## Ba2Hg(AsO4)2 in C2/m
ML-r²SCAN+U results
bulk modulus: 59 GPa

## Li2ScSi in Pmmn
ML-r²SCAN+rVV10 results
bulk modulus: 51.6 GPa

## dysprosium cobaltate in R-3c
ML-DFT-r2SCAN results
bulk modulus: 225 GPa

## La2SbSi2 in P-4m2
ML-r²SCAN+rVV10 results
bulk modulus: 70 GPa